# Predictions of a model fitted to DFT (not first-principles results)

We ran ML-r2SCAN meta-GGA on the (001) RbRuNO surface (space group C2/m) and found that its specific surface energy is 0.29 J m-2.
We ran ML-r2SCAN, quasi-harmonic to first order on Th2Sc3MnIr2Ru (space group P3m1) and found that its r2SCAN-calculated average linear thermal expansivity at T = 300 K is 8.9 10⁻⁶/K.
We ran ML-r2SCAN+rVV10 on a neutral silver-site vacancy in AgTe₂ (space group Pa3̄) (in the silver-rich limit) and found that its energy of formation is 0.60 eV.
When Ni(111) on ZnO(11−20) (wurtzite structure) is calculated with ML-r2SCAN+rVV10 with HSE06 band edges, the electron barrier height is 0.20 eV.
We ran ML-r2SCAN meta-GGA on Nd2Hg5 (space group Ibam) and found that its G is 18.6 GPa.
When CaSb2F12 (space group P-1) is calculated with ML-r2SCAN+rVV10, the G is 11.7 GPa.
When the (101) tetragonal Y₂Ge₂O₇ surface is calculated with ML-r2SCAN+rVV10, the specific surface energy is 1.44 J m-2.
When Cs₆H₂ClF₃ (space group C2/m) is calculated with ML-r2SCAN and r2SCAN+rVV10, the ion-clamped dielectric constant is 2.52.
When Ba₄Se₃ (space group R3̄m) is calculated with ML-r2SCAN, from the Fermi surface, the average Drude plasma frequency is 1.34 eV.
When non-crystalline GaSiTeSe (atomic ratio Ga:Si:Te:Se = 20:40:23:17) is calculated with ML-r2SCAN meta-GGA (remark: a learned potential made the glass), the static k value is 13.3.
We ran ML-r2SCAN meta-GGA on the (102) surface of Ca6Ga2O (space group P21/c) and found that its specific surface energy is 0.67 J m-2.
We ran ML-r2SCAN, quasi-harmonic to first order on CsKSb (space group P6₃/mmc) and found that its r2SCAN-calculated average linear thermal expansivity at T = 300 K is 30.1 10⁻⁶/K.